Throughout this document, values are a machine-learned model's estimates of what the named functional would produce, not calculations or measurements. Some random noise has been added.

We report the surrogate r²SCAN minimum segregation energy (interface minus semiconductor interior, at the most favourable site) for beryllium substituting for Si at the interface of Si (110) with an overlayer of AuSn (remark: an idealized interface) as -0.6 eV.
The relaxed separation work (lower of the values for leaving the impurity on the film or on the substrate) that surrogate r²SCAN assigns to Au (111) on O-terminated PtCoO2 (0001) (delafossite structure) with 2.1 atoms of oxygen per square nanometre between them (remark: not checked against measurements) is about 0.2 J m-2.
For La (111) bonded to TaC (110) (rock salt structure) with 10.7 atoms of oxygen per square nanometre in between (remark: not checked against measurements), we find the surrogate r²SCAN work of separation (relaxed, with the impurity staying on whichever surface gives the lower energy) to be 0.94 J m-2.
Based on surrogate r²SCAN, the segregation energy for an interstitial sodium atom located at the Si (001)/Nb3Pt boundary (remark: an idealized interface) is estimated at -1.92 eV.
